Surrogate-model predictions

CuPd(110) on VC(001) (rock salt structure) by ML-r2SCAN+rVV10 (remark: this method has passed no lab check, and failed one on pairs that react) → W_sep 2.7 J m⁻²
orthorhombic Y₃Ge₅(011) on cubic TiIr₃(110) by ML-r2SCAN+rVV10 → W_sep 3.9 J m⁻²
P63/mmc Tb(0001) on P-3m1 Ho2O2Se(01-11) by ML-r2SCAN+rVV10 (remark: this method failed a lab check: work of separation) → W_sep 2.2 J m⁻²
Cmcm HfTe5(010) on P63mc PbI2(0001) [4H polytype] by ML-r2SCAN+rVV10 (remark: this method failed a lab check: work of separation) → W_sep 0.2 J m⁻²
hexagonal MgB₂(0001) on orthorhombic GeF₂(101) by ML-r2SCAN+rVV10 (remark: this method failed a lab check: work of separation) → W_sep 0.5 J m⁻²
tetragonal SnO(001) on cubic antiperovskite K₃OI(100) by ML-r2SCAN+rVV10 → W_sep 0.4 J m⁻²
hexagonal PtSb(10-10) on trigonal Sc₂C(0001) by ML-r2SCAN+rVV10 → W_sep 2.7 J m⁻²
monoclinic Ba₂Bi₂O₅(100) on orthorhombic AlGaN₂(110) [wurtzite (10-10)] by ML-r2SCAN+rVV10 → W_sep 0.9 J m⁻²
rhombohedral Ni₃Se₂(10-11) on hexagonal Ho(0001) by ML-r2SCAN+rVV10 → W_sep 3 J m⁻²
orthorhombic Ca₃SiO(100) on cubic CdTe(110) by ML-r2SCAN+rVV10 → W_sep 1.3 J m⁻²
rhombohedral Ni₃S₂(01-12) on hexagonal WN(0001) by ML-r2SCAN+rVV10 → W_sep 3.8 J m⁻²
AgMg(110)/N-terminated tungsten carbide-type TaN(10−12) interface by ML-r2SCAN+rVV10 (remark: this method has passed no lab check, and failed one on pairs that react) → W_sep 2.1 J m⁻²